Al2TiO5 (010) (Cmcm)/Ge (100) (Fd-3m) heterojunction / ML-r2SCAN+rVV10 with HSE06 band edges / valence-band edge of the film above that of the substrate: -4.0 eV
OPd5 (R32) / ML-r²SCAN / bulk elastic modulus: 166 GPa
Mg2SiAg2Sn2TeSe7 (P-1) / ML-r2SCAN and r2SCAN+rVV10 / static relative permittivity: 17
P75Si25 glass / ML-r²SCAN (remark: a learned potential made the glass) / formation energy E_f: 0.0 eV per atom
SrCa3TiAg3 (R-3m) / ML-optB86b-vdW / E_form: -0.1 eV per atom
Ga27Sb16Se57 glass (at.%) / ML-r2SCAN+rVV10 (remark: a learned potential made the glass) / mass per unit volume: 5.0 g/cm³
TiO2–Al2O3–Y2O3–SiO2 glass (71.2 mol% TiO2, 11.7 mol% Al2O3, 11 mol% Y2O3, 6.1 mol% SiO2) / ML-r²SCAN (remark: a learned potential made the glass) / static relative permittivity εr: 21
β-(AlxGa1−x)2O3 (x = 0.25)/β-AlInxGa1−xO3 (x = 0.5) interface, (010) orientation, at the in-plane lattice constant of β-Ga2O3 / an ML model of a dielectric-dependent hybrid with spin–orbit coupling (remark: this method failed a lab check) / conduction-band edge of the second layer above that of the first layer: -0.4 eV
amorphous Cu57Ni29Zr14 / ML-r²SCAN (remark: a learned potential made the glass) / formation energy E_f: -0.1 eV per atom
Si0.44Hf0.33Al0.23O1.49N0.26 glass / ML-r2SCAN with HSE06's shift (remark: a learned potential made the glass; this method failed a lab check) / predicted Tauc-plot optical bandgap: 4.9 eV
phosphorus pentoxide (C2/m) / ML-r²SCAN / mh: 4 m₀
ZnxCd1−xSe (x = 0.375)/Al0.3125Ga0.6875As0.1875P0.8125 interface, (001) orientation, at the in-plane lattice constant of GaAs / ML-HSE06 with spin–orbit coupling (remark: this method failed a lab check) / conduction-band edge of the second layer above that of the first layer: 0.5 eV
Ni2FeSbO6 (Pna21) / ML-r2SCAN+U (remark: without LO-TO splitting) / highest phonon wavenumber at q = 0 (without LO–TO splitting): 736 cm^-1
Zn6As65Te29 glass (at.%) / ML-r2SCAN with HSE06's shift (remark: a learned potential made the glass; this method failed a lab check) / predicted Tauc-plot optical bandgap: 0.7 eV
Li2VMoO4 (R-3m) / ML-r2SCAN+U / E_form: -2.2 eV per atom
BaY4Pu2Tl8Se16 (Cm) / ML-r2SCAN+rVV10 / mh: 1.1 m₀
palladium in aluminum at 850 K / ML-r²SCAN / grain boundary segregation free energy: -0.4 eV
ZnAl2SiP4 (I-42m), silicon-on-phosphorus antisite / ML-DD-RSH-CAM (remark: further charges may be stable) / donor level (+1/0) above Ev: 0.4 eV
Cs2Mg3Cu6Si3S14 (Pmn21) / ML-r2SCAN, quasi-harmonic to first order / mean linear thermal expansion coefficient at 300 K from r2SCAN: 14 10⁻⁶/K
Th2OsSn (P21/m) / ML-r2SCAN+rVV10 / modulus of elasticity in shear: 30 GPa
CaMg2Bi2 (P-3m1), zirconium-for-bismuth substitution, at the chemical potential limit most favorable to the defect / ML-r2SCAN+rVV10 with HSE06 band edges (remark: further charges may be stable) / midgap formation energy: 2.3 eV
TiSi31 (P-1) / ML-r²SCAN / E_form: 0.0 eV per atom
Co2GeNb2O8 (P-1), cobalt vacancy (V_Co) diffusion, ion charge: 2, path: the easiest / ML-r2SCAN+U on a learned potential's paths / E_mig: 1.2 eV
Ge11As26Te63 glass (at.%) / ML-r2SCAN+rVV10 (remark: a learned potential made the glass) / formation energy E_f: 0.1 eV per atom